ML-r²SCAN, against HSE06's band edges gives Fe$_{P}$ in BeP$_{2}$ (beryllium diphosphide) in C2/c a deepest defect energy level (above the VBM or below the CBM, whichever is closer) of 0.6 eV. ML-r²SCAN+rVV10, against HSE06's band edges gives Cu$_{Zn}$ in ordered Mg$_{0.8}$Zn$_{0.2}$Se in R3m a deepest defect energy level (above the VBM or below the CBM, whichever is closer) of 1.4 eV. ML-r²SCAN+rVV10, against HSE06's band edges gives H$_{i}$ in In$_{4}$Na$_{3}$K$_{2}$I$_{9}$ in I4/mmm a deepest defect energy level (above the VBM or below the CBM, whichever is closer) of 0.6 eV. ML-r²SCAN+rVV10, against HSE06's band edges gives H$_{i}$ in MgCu$_{2}$SiTe$_{4}$ in I$\bar{4}$2m a deepest defect energy level (above the VBM or below the CBM, whichever is closer) of 0.5 eV. ML-r²SCAN, against HSE06's band edges gives interstitial H in B2AsP in P3m1 a deepest defect energy level (above the VBM or below the CBM, whichever is closer) of 0.6 eV. ML-r²SCAN+rVV10, against HSE06's band edges gives Li$_{i}$ in TaAu$_{2}$CuTe$_{4}$ in Pma2 a deepest defect energy level (above the VBM or below the CBM, whichever is closer) of 0.23 eV. ML-r²SCAN, against HSE06's band edges gives W$_{Ta}$ in Ta$_{3}$LiO$_{8}$ in P2$_{1}$/c a deepest defect energy level (above the VBM or below the CBM, whichever is closer) of 1.4 eV. ML-r²SCAN, against HSE06's band edges predicts that Sc$_{Ge}$ in Ge$_{3}$O$_{3}$N$_{2}$ in Cmcm has a deepest defect energy level (above the VBM or below the CBM, whichever is closer) of 1.1 eV. ML-r²SCAN, against HSE06's band edges predicts that Mn$_{Ge}$ in CdAg$_{2}$GeS$_{4}$ in Pna2$_{1}$ has a deepest defect energy level (above the VBM or below the CBM, whichever is closer) of 0.8 eV. ML-r²SCAN, against HSE06's band edges gives H$_{i}$ in ZnCuNaBr$_{2}$ in P3m1 a deepest defect energy level (above the VBM or below the CBM, whichever is closer) of 0.7 eV. ML-r²SCAN, against HSE06's band edges gives Ca on Y's site in Y3Ga5O12 in Ia-3d a deepest defect energy level (above the VBM or below the CBM, whichever is closer) of 1.2 eV. ML-r²SCAN, against HSE06's band edges gives Co$_{i}$ in B$_{2}$AsSb in Cmmm a deepest defect energy level (above the VBM or below the CBM, whichever is closer) of 0.32 eV.